Estimated by a model fitted to DFT

[estimated r2SCAN+rVV10] tetragonal Ta₂B(001)/tetragonal Sr₂TiO₄(001) (remark: this method failed a lab check: work of separation): work of separation = 1.51 J/m²
[estimated r2SCAN+rVV10] rhombohedral KLuS₂(0001)/hexagonal MoSe₂(0001): work of separation = 0.28 J/m²
[estimated r2SCAN+rVV10] I4/mcm W2B(211) on P63/mmc Be(0001): work of separation = 4.28 J/m²
[estimated r2SCAN+rVV10] I4/mmm Pt2Si(112) on Pm-3m VTc(110): work of separation = 4.12 J/m²
[estimated r2SCAN+rVV10] Fd-3m LaRu2(100) on P63/mmc TiSe(10-10): work of separation = 2.23 J/m²
[estimated r2SCAN+rVV10] hexagonal CaAgAs(101̄0)/zinc-blende ZnTe(111)B: work of separation = 1.03 J/m²
[estimated r2SCAN+rVV10] cubic MgAg(110)/tetragonal TaTe₄(100): work of separation = 0.92 J/m²
[estimated r2SCAN+rVV10] trigonal Te(101̄0)/tetragonal NiF₂(110): work of separation = 0.28 J/m²